Estimates from a network trained on simulations for real and hypothetical materials (not first-principles results).

Compound; Symmetry; Functional; Wavelength of the reflectance dip [nm]
Cu1 Mg3 Ru2 Tl3; P-62m, No. 189; ML-r²SCAN; 511
La3 Mg2 Zn9; Immm, No. 71; ML-r²SCAN; 608
Rb2Al7; P-3m1; ML-r²SCAN; 602
As1 Hf2 Ru1; Fm-3m, No. 225; ML-r²SCAN; 565
Si1 Zr3; Pm-3m, No. 221; ML-r²SCAN; 565
Ga1 Si1 Y2; P2_1/m, No. 11; ML-r²SCAN; 647
C2 Sb1 Zn1 Zr4; P-6m2, No. 187; ML-r²SCAN; 444
YAgSi; P-62m; ML-r²SCAN; 585